Estimates, from a fitted model

Columns: ML-estimated formation enthalpy [eV/atom]; ML-estimated Debye θ [K]; ML-estimated indentation hardness [GPa]; ML-estimated volume modulus [GPa]
GdMg0.05Co0.95O2.968, -2.62 462 11.2 180
ZrAg3 (space group P63/mmc), -0.11 250 2.40 110
CsGePO5, -2.38 379 5.5 58
Rb7Al3O8, -2.38 275 3.00 48.7
CuGa, -0.13 344 3.66 106
ZrPt2Se4S2, -0.79 210 2.10 42.7
Mn5.82Cd0.18N5.4, -0.40 585 9.3 164
NaCdF3, -2.62 326 1.16 57
Na2PtF6, -2.27 271 1.94 34.1
La3GaO6, -3.42 381 7.6 125
Cu2MnGa, -0.12 300 2.60 108
Te0.96Se0.04, -0.02 152 0.73 19.9
Si2Ir, -0.50 307 9.4 203
RbAlCl4 (space group C2/c), -2.09 165 0.62 11.1
Al21Cu8, -0.15 483 5.6 101
Cs2Ga2Ge3O10, -2.11 319 5.9 49.7
Pb2Ag, 0.05 122 0.90 52
AlSn3, -0.08 206 0.90 54
Ba3Hf3Al3Cu6Sn5, -0.44 258 5.00 70
AlHCl4, -1.42 166 0.81 7.1
TiBr, -1.08 227 1.94 34.3
K2ZrI6, -1.37 116 0.63 11.7
Cs8GeS6, -1.29 130 0.85 16.9
Yb3Mg6ZnGaCo2, -0.25 274 2.77 53